# Properties predicted by machine learning for real and hypothetical materials

When an amorphous SiO₂/HfO₂ gate stack with 75% Ti–25% Ag oxide dipole layer is calculated with ML-r2SCAN (remark: a learned potential made the glass; this method failed a lab check; the HfO2 is largely crystalline), the ΔVT is -0.377 V.

We ran ML-r2SCAN on an amorphous SiO₂/HfO₂ gate stack with 75% Gd–25% Nb oxide dipole layer (remark: a learned potential made the glass; this method failed a lab check; the HfO2 is largely crystalline) and found that its ΔVT is -0.305 V.

We ran ML-r2SCAN on an amorphous SiO₂/HfO₂ gate stack with 75% B–25% Dy oxide dipole layer (remark: a learned potential made the glass; this method failed a lab check; the HfO2 is largely crystalline) and found that its ΔVT is -0.230 V.

We ran ML-r2SCAN on an amorphous SiO₂/HfO₂ gate stack with 50% Ga–50% Sr oxide dipole layer (remark: a learned potential made the glass; this method failed a lab check; the HfO2 is largely crystalline) and found that its ΔVT is -0.619 V.

When an amorphous SiO₂/HfO₂ gate stack with 75% Ba–25% Sc oxide dipole layer is calculated with ML-r2SCAN (remark: a learned potential made the glass; this method failed a lab check; the HfO2 is largely crystalline), the ΔVT is -1.135 V.

When an amorphous SiO₂/HfO₂ gate stack with 75% B–25% Ba oxide dipole layer is calculated with ML-r2SCAN (remark: a learned potential made the glass; this method failed a lab check; the HfO2 is largely crystalline), the ΔVT is -0.684 V.

We ran ML-r2SCAN on an amorphous SiO₂/HfO₂ gate stack with 75% Ta–25% In oxide dipole layer (remark: a learned potential made the glass; this method failed a lab check; the HfO2 is largely crystalline) and found that its ΔVT is -0.159 V.

When an amorphous SiO₂/HfO₂ gate stack with 75% Ac–25% Ca oxide dipole layer is calculated with ML-r2SCAN (remark: a learned potential made the glass; this method failed a lab check; the HfO2 is largely crystalline), the ΔVT is -0.688 V.

We ran ML-r2SCAN on an amorphous SiO₂/HfO₂ stack with a layer of aluminum oxide at a cation areal density of 10.9×10¹⁴ cm⁻² (remark: a learned potential made the glass; this method failed a lab check; the HfO2 is largely crystalline) and found that its ΔVT is 0.200 V.

We ran ML-r2SCAN on amorphous SiO2/HfO2 with an oxide layer of 75% Sc and 25% Zr (remark: a learned potential made the glass; this method failed a lab check; the HfO2 is largely crystalline) and found that its ΔVT is -0.099 V.

When an amorphous SiO₂/HfO₂ gate stack with 50% In–50% Mg oxide dipole layer is calculated with ML-r2SCAN (remark: a learned potential made the glass; this method failed a lab check; the HfO2 is largely crystalline), the ΔVT is -0.270 V.